The following values are all machine-learning estimates of the named functional's results, rather than calculations or measurements. Some random noise has been added.

Note that the ML-estimated r2SCAN bulk-to-interface segregation energy for an interface between Pt and Ge(001) containing In substituting for Ge (remark: an idealized interface) is -0.7 eV.
The predicted dopant segregation energy (best interface site relative to the semiconductor interior, negative if the interface is preferred) for one As atom in place of a host Ge atom in the interfacial region of Lu3Si5/Ge(110) (remark: an idealized interface), using ML-estimated r2SCAN, is -1.46 eV.
With exchange and correlation described by ML-estimated r2SCAN, the minimum segregation energy (interface minus semiconductor interior, at the most favourable site) for an extra Fe atom between lattice sites at the junction of ScRh3 and Si(001) (remark: an idealized interface) is about -1.9 eV.
The ML-estimated r2SCAN value of the bulk-to-interface segregation energy for the Hf3Ge2/Si(001) heterointerface hosting interstitial H (remark: an idealized interface) is -0.5 eV.
The ML-estimated r2SCAN prediction for the segregation energy per dopant atom of the S_i defect at the interface of Si(110) with an overlayer of Ir (fcc) (remark: an idealized interface) is about 0.1 eV.
The table lists the ML-estimated r2SCAN interfacial dopant segregation energy for the Mo/Si(001) interface with Te occupying one Si site (remark: an idealized interface) as about -0.9 eV.
In the case of one Ru atom in an interstitial position placed at the VSi2-on-Ge(110) interface (remark: an idealized interface), the dopant segregation energy from ML-estimated r2SCAN is about -3.2 eV.
The segregation energy (final minus initial energy as the dopant leaves the semiconductor interior for the best interface site) obtained with ML-estimated r2SCAN for a single Be atom replacing Si sitting between the Re (hcp) film and the SiGe(110) surface (remark: an idealized interface) is -0.8 eV.
Turning to interstitial Zn at the interface that Si(111) forms with Rh (remark: an idealized interface), the ML-estimated r2SCAN segregation energy per dopant atom amounts to -2.7 eV.
What does ML-estimated r2SCAN give for the segregation energy (best interface site versus semiconductor bulk, negative values favour pile-up) of RhGe on SiGe(110) with Te occupying one Si site at the interface (remark: an idealized interface)? -2.38 eV.
In ML-estimated r2SCAN, the dopant segregation energy (positive if the dopant prefers the semiconductor interior to every interface site) associated with a substitutional Te atom placed at the Bi-on-Si(001) interface (remark: an idealized interface) is about -1.5 eV.
The ML-estimated r2SCAN prediction for the interfacial segregation energy of an interface between Ti2Pd and Si(110) containing a substitutional Se atom (remark: an idealized interface) is -3.0 eV.
